Estimated by a model fitted to DFT

When Co migration by the interstitial mechanism in SiC (F-43m) (3C, charge +1) is calculated with estimated HSE06, the migration barrier is 2.73 eV.